Estimates for ideal, clean interfaces

formula, theory, work of separation [J/m2]
film of cubic LaPt2 (111) on cubic YB12 (111), ML-predicted r2SCAN+rVV10, 4.33
Pnma SrCaSn(100) on P4/nmm Ba2OTe(001), ML-predicted r2SCAN+rVV10, 0.72